Pd4Ni2Zn5 (space group P2/m, #10)
functional: ML-r²SCAN
reflectance (450 nm): 53.1 %

TaZrPt (space group Fmm2, #42)
functional: ML-r²SCAN
reflectance (450 nm): 55.2 %

Sc5AlGaCu9Ni4 (space group Amm2, #38)
functional: ML-r²SCAN
reflectance (450 nm): 51.8 %

Y2Ta3Ti4Mo2Ir7 (space group P21)
functional: ML-r²SCAN
reflectance (450 nm): 53.6 %

Ag2ZnGe (space group Fm-3m, #225)
functional: ML-r²SCAN
reflectance (450 nm): 72.5 %

LaScW2P4 (space group P2/m, #10)
functional: ML-r²SCAN
reflectance (450 nm): 43.7 %

Ta5Nb4Al (space group C2/m)
functional: ML-r²SCAN
reflectance (450 nm): 50.2 %

TiNiRh2 (space group Cmcm, #63)
functional: ML-r²SCAN
reflectance (450 nm): 66.6 %

La2Cu3Al5 (space group Ibam, #72)
functional: ML-r²SCAN
reflectance (450 nm): 50.9 %

Ba2Au3Zn4Si (space group P-4m2, #115)
functional: ML-r²SCAN
reflectance (450 nm): 61.7 %

SrMgRhSi (space group P4/nmm, #129)
functional: ML-r²SCAN
reflectance (450 nm): 40.7 %

TbH2 (space group Fm-3m)
functional: ML-r²SCAN
reflectance (450 nm): 29.4 %